Estimates from a network trained on simulations (not simulated directly):

Formula	Space group	System	Theory	Remark	Result
InₓGa₁₋ₓP (x = 0.1875)/AlP heterostructure, (001) orientation, at the in-plane lattice constant of In₀.₁₈₇₅Ga₀.₈₁₂₅P	-	-	ML-HSE06 + spin-orbit coupling	this method failed a lab check	valence-band edge of In₀.₁₈₇₅Ga₀.₈₁₂₅P above that of AlP 0.57 eV
tetragonal Y₂MnO₄(LaO₄)	I-4m2, no. 119	(100) surface	ML-DFT (r2SCAN)	-	ionization energy 6.57 eV
trigonal CsNaS(11-20) slab	P31c, no. 159	-	ML-r2SCAN+rVV10	-	surface energy 0.39 J m-2
monoclinic Nb₂Se₃(10-1)/tetragonal BaO₂(001) interface	-	-	ML-r2SCAN+rVV10 with HSE06 band edges	this method failed a lab check	n-type Schottky barrier height 2.62 eV
rhombohedral Sr₃Ag₂Al₇(21-31) slab	R-3m, no. 166	-	ML-DFT (r2SCAN)	-	work function φ 3.14 eV
C26H22CuN4O10	P-1	Cu migration by the interstitial mechanism, charge: 1, path: the easiest	ML-HSE06 on a learned potential's paths	-	migration energy 0.88 eV
monoclinic Si₃Te₅Se	P2₁/c, no. 14	-	ML-DFT (r2SCAN)	-	high-frequency dielectric constant ε_∞ 7.25
triclinic MgInAl₂PSe₄	P1, no. 1	-	ML-hybrid DFT (HSE06)	-	predicted bandgap energy 2.93 eV
rhombohedral Bi₃Se₄(0001)/zinc-blende ZnTe(100) interface	-	-	ML-r2SCAN+rVV10 with HSE06 band edges	this method failed a lab check	n-type Schottky barrier height 1.81 eV
Cs3MoSe6S3	I-42m	-	ML-r2SCAN+rVV10	without LO-TO splitting	highest Γ-point phonon frequency 454 cm^-1
monoclinic Sc₂Nb₄Pb₃C₃	C2/c, no. 15	Nb vacancy hopping, path: the easiest	ML-r2SCAN on a learned potential's paths	-	migration energy 3.53 eV
rhombohedral Li₄Y₃AsS₈(10-14) slab	R-3m, no. 166	-	ML-DFT (r2SCAN)	-	ionization energy 5.18 eV
cubic NbC(100)/X₁-La₂SiO₅(10-1) interface	-	-	ML-r2SCAN+rVV10 with HSE06 band edges	this method failed a lab check	n-type Schottky barrier height 2.37 eV
rhombohedral SbI₃ (antimony triiodide)	R-3, no. 148	substitutional Si on the Sb site	ML-hybrid DFT (HSE06)	further charges may be stable	trap level E_t − E_v (0/-1) 1.36 eV
PbY2Si2O7F2	P-1	(110) surface, from the bulk band edges	ML-DFT (r2SCAN)	-	ionization energy 6.90 eV
FeHfB4	P6/mmm	(11-22) surface	ML-RPBE	-	RPBE adsorption energy of N -0.89 eV